These calculated values have been blurred a little, so none is exact

approximate HSE06 gives the Ta_Hf substitutional defect as a nearest neighbour of Sc on the Hf sublattice in polar orthorhombic HfO2 a -1/-2 thermodynamic level below the CBM of 0.63 eV.
approximate HSE06 gives magnesium replacing a silicon atom in α-quartz SiO2 (remark: the host may rearrange around Mg_Si(+1); a lower state of Mg_Si(+1) may be missing; the host may rearrange around Mg_Si(0)) a +1/0 level below the conduction band minimum of 6.58 eV.